Formula & Theory & Remark & Result \\
\hline
junction between InₓGa₁₋ₓSb (x = 0.0625) and AlAs₁₋ₓSbₓ (x = 0.9375) grown on GaSb(001) & ML-HSE06 + spin-orbit coupling & this method failed a lab check & ΔEv (In₀.₀₆₂₅Ga₀.₉₃₇₅Sb relative to AlAs₀.₀₆₂₅Sb₀.₉₃₇₅) 0.51 eV \\
Al0.375Ga0.625P/AlP on AlP0.9375Sb0.0625(001) & ML-HSE06 + spin-orbit coupling & this method failed a lab check & ΔEv (Al₀.₃₇₅Ga₀.₆₂₅P relative to AlP) 0.40 eV \\
Zn0.75Mg0.25S0.4375Te0.5625/In0.375Ga0.625As on InP(001) & ML-HSE06 + spin-orbit coupling & this method failed a lab check & ΔEv (Zn₀.₇₅Mg₀.₂₅S₀.₄₃₇₅Te₀.₅₆₂₅ relative to In₀.₃₇₅Ga₀.₆₂₅As) -0.56 eV \\
junction between Ge₁₋ₓSnₓ (x = 0.03125) and CdₓMg₁₋ₓS (x = 0.25) grown on GaAs(001) & ML-HSE06 + spin-orbit coupling & this method failed a lab check & ΔEv (Ge₀.₉₆₈₇₅Sn₀.₀₃₁₂₅ relative to Cd₀.₂₅Mg₀.₇₅S) 2.52 eV \\
junction between Si and AlₓGa₁₋ₓAs (x = 0.4375) grown on CdS₀.₅Se₀.₅(110) & ML-HSE06 + spin-orbit coupling & this method failed a lab check & ΔEv (Si relative to Al₀.₄₃₇₅Ga₀.₅₆₂₅As) 0.20 eV \\
junction between In₀.₃₇₅Ga₀.₆₂₅As₀.₈₁₂₅P₀.₁₈₇₅ and AlₓGa₁₋ₓAs (x = 0.6875) grown on GaAs(001) & ML-HSE06 + spin-orbit coupling & this method failed a lab check & ΔEv (In₀.₃₇₅Ga₀.₆₂₅As₀.₈₁₂₅P₀.₁₈₇₅ relative to Al₀.₆₈₇₅Ga₀.₃₁₂₅As) 0.43 eV \\
junction between In₀.₅₆₂₅Al₀.₁₈₇₅Ga₀.₂₅As and InAs grown on InP(001) & ML-HSE06 + spin-orbit coupling & this method failed a lab check & ΔEv (In₀.₅₆₂₅Al₀.₁₈₇₅Ga₀.₂₅As relative to InAs) -0.24 eV \\
junction between InₓGa₁₋ₓAs (x = 0.4375) and InₓAl₁₋ₓP (x = 0.5625) grown on GaAs₀.₅P₀.₅(110) & ML-HSE06 + spin-orbit coupling & this method failed a lab check & ΔEv (In₀.₄₃₇₅Ga₀.₅₆₂₅As relative to In₀.₅₆₂₅Al₀.₄₃₇₅P) 0.90 eV \\